Values estimated by a neural network for materials that may not exist

ML-r²SCAN+rVV10 gives amorphous Si0.53Se0.47 (remark: a learned potential made the glass) a density ρ of 3.19 g/cm3.

ML-r²SCAN+rVV10 gives amorphous ScSrOxNy (Sc:Sr = 66:34, O:N = 58:42) (remark: a learned potential made the glass) a density ρ of 4.02 g/cm3.

ML-r²SCAN+rVV10 gives amorphous Al57Hf43 oxide (remark: a learned potential made the glass) a density ρ of 6.42 g/cm3.

ML-r²SCAN+rVV10 gives amorphous Ba0.61Te0.29W0.1O1.49 (remark: a learned potential made the glass) a density ρ of 5.51 g/cm3.

ML-r²SCAN+rVV10 gives non-crystalline zirconium bismuth oxide (Bi/(Zr+Bi) = 0.48) (remark: a learned potential made the glass) a density ρ of 7.03 g/cm3.

ML-r²SCAN+rVV10 gives amorphous Nb oxynitride with 8% N (remark: a learned potential made the glass) a density ρ of 4.33 g/cm3.

ML-r²SCAN+rVV10 gives amorphous Ta0.72Ti0.21Sc0.07O2.325 (remark: a learned potential made the glass) a density ρ of 6.80 g/cm3.

ML-DFT-r2SCAN predicts that amorphous Mo0.39K0.22Co0.12B0.27 (remark: a learned potential made the glass) has a density ρ of 5.32 g/cm3.